Estimates for ideal, clean interfaces

With estimated r2SCAN+rVV10, we obtain for an InBi (001) [P4/nmm]/ZrO$_2$ (110) [Pca2$_1$] junction (remark: this method failed a lab check: work of separation) an ideal work of separation of 0.45 J/m^2.
Calculations on a CaAg (001) [Cmcm]/RuIn$_3$ (101) [P4$_2$/mnm] junction with estimated r2SCAN+rVV10 (remark: this method failed a lab check: work of separation) yield an ideal work of separation of 1.78 J/m^2.
Calculations on a NiSb (0001) [P6$_3$/mmc]/NbAs (103) [I4$_1$md] junction with estimated r2SCAN+rVV10 yield an ideal work of separation of 2.84 J/m^2.
Calculations on a ZrSiS (001) [P4/nmm]/Y$_3$GaO$_6$ (110) [Cmc2$_1$] junction with estimated r2SCAN+rVV10 (remark: this method failed a lab check: work of separation) yield an ideal work of separation of 0.68 J/m^2.
With estimated r2SCAN+rVV10, we obtain for a film of Cu (111) on PbF$_2$ (111) (fluorite type) (remark: this method failed a lab check: a work of adhesion's change between two substrates) an ideal work of separation of 0.69 J/m^2.
Calculations on Cmcm ScSi(010) on F-43m CuBr(110) with estimated r2SCAN+rVV10 (remark: this method failed a lab check: work of separation) yield an ideal work of separation of 1.42 J/m^2.
Calculations on a Nb$_3$Sn (110) [Pm-3n]/NaAlF$_4$ (010) [Cmcm] junction with estimated r2SCAN+rVV10 (remark: this method failed a lab check: work of separation) yield an ideal work of separation of 0.48 J/m^2.
Calculations on a Pt (111) [Fm-3m]/LaCd (110) [Pm-3m] junction with estimated r2SCAN+rVV10 yield an ideal work of separation of 4.04 J/m^2.
Calculations on a Zr$_2$Se (110) [Pnnm]/CuInSe$_2$ (110) [I-42d] junction with estimated r2SCAN+rVV10 (remark: this method failed a lab check: work of separation) yield an ideal work of separation of 2.22 J/m^2.
With estimated r2SCAN+rVV10, we obtain for an Ag$_2$ZnSnS$_4$ (001) [I-42m]/LiZnP (110) [F-43m] junction an ideal work of separation of 0.76 J/m^2.
With estimated r2SCAN+rVV10, we obtain for an In (110) [I4/mmm]/TiAl (101) [P4/mmm] junction an ideal work of separation of 2.04 J/m^2.
With estimated r2SCAN+rVV10, we obtain for P6/mmm CoSn(10-10) on P63/mmc Er(0001) an ideal work of separation of 3.37 J/m^2.
Calculations on P6/mmm TaB2(10-12) on top of Fm-3m K2PtCl6(100) with estimated r2SCAN+rVV10 (remark: this method failed a lab check: work of separation) yield an ideal work of separation of 0.98 J/m^2.
With estimated r2SCAN+rVV10, we obtain for a Co$_2$MnGa (110) [Fm-3m]/W (111) [Im-3m] junction an ideal work of separation of 4.87 J/m^2.
Calculations on a Tc (10-10) [P6$_3$/mmc]/Zr$_3$Al$_3$C$_5$ (0001) [P6$_3$/mmc] junction with estimated r2SCAN+rVV10 yield an ideal work of separation of 3.48 J/m^2.
Calculations on a NbB (001) [Cmcm]/Ir$_2$P (110) [Fm-3m] junction with estimated r2SCAN+rVV10 yield an ideal work of separation of 4.32 J/m^2.
Calculations on an AuBr (001) [P4$_2$/ncm]/Rh$_2$S$_3$ (010) [Pbcn] junction with estimated r2SCAN+rVV10 yield an ideal work of separation of 0.25 J/m^2.
Calculations on a TiAl (101) [P4/mmm]/Pd$_2$Si (0001) [P-62m] junction with estimated r2SCAN+rVV10 yield an ideal work of separation of 3.41 J/m^2.
Calculations on a NbRu (111) [P4/mmm]/UO$_3$ (100) [Pm-3m] junction with estimated r2SCAN+rVV10 (remark: this method failed a lab check: work of separation) yield an ideal work of separation of 3.09 J/m^2.
Calculations on an YZn (110) [Pm-3m]/ScAuSn (110) [F-43m] junction with estimated r2SCAN+rVV10 (remark: this method failed a lab check: work of separation) yield an ideal work of separation of 2.53 J/m^2.
Calculations on Fm-3m HfN(100) on P63/mmc BaAgP(0001) with estimated r2SCAN+rVV10 (remark: this method failed a lab check: work of separation) yield an ideal work of separation of 0.41 J/m^2.
Calculations on a Cr (110) [Im-3m]/TiGe$_2$ (111) [Fddd] junction with estimated r2SCAN+rVV10 yield an ideal work of separation of 3.17 J/m^2.
With estimated r2SCAN+rVV10, we obtain for a Mg$_2$Sn (111) [Fm-3m]/Sr$_2$NI (0001) [R-3m] junction an ideal work of separation of 0.3 J/m^2.
Calculations on a CdCN$_2$ (01-12) [R-3m]/BiOBr (001) [P4/nmm] junction with estimated r2SCAN+rVV10 yield an ideal work of separation of 0.31 J/m^2.